# Machine-learning estimates for materials that may not exist (not first-principles results)

crystal & symmetry & case & functional & remark & result \\
\hline
SiO$_{2}$-Y$_{2}$O$_{3}$-Ta$_{2}$O$_{5}$ glass (25 mol% Y$_{2}$O$_{3}$ and 10.1 mol% Ta$_{2}$O$_{5}$, balance SiO$_{2}$) & - & - & ML-r2SCAN & a learned potential made the glass & ΔE$_{form}$ -3.2 eV atom⁻¹ \\
Cs4Bi2O5 & C2/m & at 300 K & ML-r2SCAN+U & - & isotope-pure lattice thermal conductivity (LTC) 0.6 W/m-K \\